crystal & space group & system & functional & remark & result \\
\hline
CoGeO3 & Pbca & - & ML-HSE06 hybrid DFT & - & electronic permittivity 3.57 \\
orthorhombic Tl$_2$SbAsSe$_4$O$_{16}$ & #40 & - & ML-r2SCAN meta-GGA & - & mean electron effective mass 0.57 electron masses \\
monoclinic In$_{16}$Sb$_4$As$_3$P$_9$(10$\bar{1}$) surface & #14 & - & ML-r2SCAN+rVV10 & - & surface energy 0.64 J/m² \\
trigonal KPuTi$_3$V$_2$GaO$_{14}$ & #143 & - & ML-r2SCAN+U & - & bulk modulus 95 GPa \\
La6CGa5 & C2/m & - & ML-r2SCAN+rVV10 & - & plasma frequency 2.14 eV \\
Hf3Ge4P2 & Fm-3m & (111) surface & ML-r2SCAN meta-GGA & - & adsorption energy of CO by r2SCAN -1.03 eV \\
tetragonal Zr$_3$ZnFe$_3$Si$_3$ & #123 & - & ML-r2SCAN meta-GGA & - & formation energy -0.53 eV per atom \\
amorphous Al50Zr35Nb15 oxide & - & - & ML-r2SCAN+rVV10 & a learned potential made the glass & density 4.42 g/cm³ \\
PtTe2 on AlGaN2(0001) & - & - & ML-r2SCAN with HSE06 band edges & this method failed a lab check & electron barrier 0.95 eV \\
a-HfO$_2$/crystalline Sc$_3$Pt interface & - & - & ML-r2SCAN meta-GGA & a learned potential made the glass & unrelaxed work of separation 4.21 J/m² \\
amorphous Si94Zn6 oxynitride with 5% N & - & - & ML-r2SCAN meta-GGA & a learned potential made the glass & static dielectric constant 4.28 \\
cubic magnesium bismuthide (Mg$_3$Bi$_2$) & #206 & - & ML-r2SCAN meta-GGA & - & shear modulus 18.5 GPa \\